README: all listed values are machine-learned estimates of what the stated method would give and should not be cited as calculations or measurements. Some random noise has been added.

Applied to a single B interstitial and the S_Te substitutional defect on neighbouring sites in zinc-blende CdTe, ML-predicted HSE06 gives the neutral-state binding energy as about 1.2 eV.
Note that the ML-predicted HSE06 pair binding energy (energy of the isolated neutral defects minus that of the neutral pair) for the nearest-neighbour configuration of the Al vacancy and F on the As sublattice in AlAs is 3.37 eV.
ML-predicted HSE06 predicts the pairwise binding energy for a pair of adjacent defects in Hf0.5Zr0.5O2 in hafnia's polar orthorhombic form, with Hf and Zr in alternate (001) planes comprising Ti on the Hf sublattice and the Se-on-O substitution (remark: all defects neutral) to be 1.01 eV.
Checked the ML-predicted HSE06 association energy (energy released on pairing, with all species neutral) for H at a site normally held by O in the first coordination shell of the Sr-on-Sn substitution in SnO and got 0.9 eV.
Estimated pairing energy (isolated neutral defects minus neutral pair, positive if bound) for substitutional Ge on the Al site next to Li occupying one Al site in rhombohedral LaAlO3 (ML-predicted HSE06): about 4.6 eV.
The table lists the ML-predicted HSE06 neutral-pair binding energy for Si2N2O (Cmc21) with one O atom in an interstitial position sitting right next to an extra Nb atom between lattice sites as 5.40 eV.
Evaluating the binding energy (energy released when two neutral defects form a neutral pair) for the first-neighbour pair formed by interstitial S and Te at a site normally held by O in wurtzite ZnO with ML-predicted HSE06 gives about -0.5 eV.
The ML-predicted HSE06 pair dissociation energy (energy needed to split the neutral pair into isolated neutral defects) for one B atom in place of a host Ti atom next to the Te_O substitutional defect in anatase TiO2 is 3.0 eV.
With exchange and correlation described by ML-predicted HSE06, the pair dissociation energy (energy needed to split the neutral pair into isolated neutral defects) for In at a site normally held by Ge with a single C atom replacing O as its nearest neighbour in quartz-type GeO2 is about 2.22 eV.
The ML-predicted HSE06 number for the pair binding energy (energy of the isolated neutral defects minus that of the neutral pair) of substitutional As on the Te site in the first coordination shell of the Bi-on-Te substitution in zinc-blende ZnTe is 0.3 eV.
We report the ML-predicted HSE06 pair dissociation energy (energy needed to split the neutral pair into isolated neutral defects) for one Li atom in an interstitial position with Be occupying one Ga site as its nearest neighbour in zinc-blende GaAs as 1.4 eV.
If you need the neutral-pair binding energy (positive when the pair is more stable than its separate neutral parts) for substitutional Br on the O site as a nearest neighbour of one Cl atom in place of a host O atom in cuprite Cu2O, ML-predicted HSE06 gives about -0.1 eV.
For the pair binding energy (energy of the isolated neutral defects minus that of the neutral pair) of the La vacancy directly beside Ta at a site normally held by Al in rhombohedral LaAlO3, ML-predicted HSE06 yields 5.34 eV.
With exchange and correlation described by ML-predicted HSE06, the binding energy (drop in energy from two distant neutral defects to one neutral pair) for a single Zr interstitial and one Si atom in place of a host O atom in adjacent positions in the CeO2 lattice is 1.12 eV.
For the Zr_Ti substitutional defect immediately neighbouring a single Ti vacancy in anatase TiO2 (remark: all defects neutral), the pairwise binding energy expected from ML-predicted HSE06 is 0.13 eV.
